Machine-learning estimates, not calculations

NdSb(100) grown on NaLuS2(0001)
functional: ML-predicted r2SCAN+rVV10
remark: this method failed a lab check: work of separation
work of interfacial separation: 0.37 J/m^2

Ti3Se4(10-10) grown on SrZrN2(10-14)
functional: ML-predicted r2SCAN+rVV10
remark: this method failed a lab check: work of separation
work of interfacial separation: 1.6 J/m^2

TiW(110) [bcc (110)] grown on Ta2N(0001)
functional: ML-predicted r2SCAN+rVV10
work of interfacial separation: 5.31 J/m^2

CuAu(101) deposited on Nb2O5(111)
functional: ML-predicted r2SCAN+rVV10
remark: this method failed a lab check: a work of adhesion's change between two substrates
work of separation (WoS): 0.7 J/m^2

Fe(110) grown on BaSnO3(110)
functional: ML-predicted r2SCAN+rVV10
remark: this method failed a lab check: work of separation
work of interfacial separation: 2.63 J/m^2

Sr(111) deposited on TiO2-terminated SrTiO3(001)
functional: ML-predicted r2SCAN+rVV10
remark: this method failed a lab check: a work of adhesion's change between two substrates
work of separation (WoS): 2.09 J/m^2

LaPb3(100) grown on NiMnSb(110)
functional: ML-predicted r2SCAN+rVV10
work of interfacial separation: 1.6 J/m^2

Ir(001) deposited on Sr-terminated SrVO3(001)
functional: ML-predicted r2SCAN+rVV10
remark: this method has passed no lab check, and failed one on pairs that react
work of separation (WoS): 1.6 J/m^2

Ti3Se4(11-20) grown on PdSi(101)
functional: ML-predicted r2SCAN+rVV10
work of interfacial separation: 0.94 J/m^2

Nb3Se4(10-10) grown on LaBi(100)
functional: ML-predicted r2SCAN+rVV10
work of interfacial separation: 1.12 J/m^2

Pm-3m AuZn(110) on Fm-3m PbTe(110)
functional: ML-predicted r2SCAN+rVV10
remark: this method failed a lab check: work of separation
work of interfacial separation: 1.03 J/m^2

Cu2CdGeTe4(001) grown on Ba2CaWO6(001)
functional: ML-predicted r2SCAN+rVV10
work of interfacial separation: 1.01 J/m^2